ML-r²SCAN+rVV10 gives Cu and Bi on each other's sites in Ba3In2Cu3Bi (I4/mmm) (charge: 0) a formation energy of a pair of neighbouring anti-site defects of 1.57 eV. ML-DFT (r2SCAN) gives the S–Hf exchange defect in ordered Hf₂Se₂.₅S₀.₅ (C2/m) (charge: 0) a formation energy of a pair of neighbouring anti-site defects of 5.29 eV. ML-DFT (r2SCAN) predicts that the Ge–O exchange defect in Al₄GeO₄ (Cmc2₁) (charge: 0) has a formation energy of a pair of neighbouring anti-site defects of 4.46 eV. ML-DFT (r2SCAN) predicts that the Ag–Ba exchange defect in BaAg₂V₄O₁₂ (P4/nbm) (charge: 0) has a formation energy of a pair of neighbouring anti-site defects of 1.30 eV.